The ML-estimated bulk modulus of As7Os3 (#229) is close to 180 GPa.
The ML-estimated bulk modulus of KGaAs2H2O8 (C2/c) is close to 47 GPa.
The ML-estimated bulk modulus of As2In3O8 is close to 69 GPa.
The ML-estimated bulk modulus of Rb0.85Pt0.15Cd13 is close to 43 GPa.
The ML-estimated bulk modulus of GeS8W6 is close to 55 GPa.
The ML-estimated bulk modulus of Gd12LiMn4 is close to 39 GPa.
The ML-estimated bulk modulus of Ag4HgS6Te3 is close to 32 GPa.
The ML-estimated bulk modulus of LiO6Si2Ti is close to 130 GPa.
The ML-estimated bulk modulus of Cu2Nb15O32 is close to 200 GPa.
The ML-estimated bulk modulus of Ce0.1K1.9Bi (#139) is close to 31 GPa.
The ML-estimated bulk modulus of Fe6MnO20S3 is close to 100 GPa.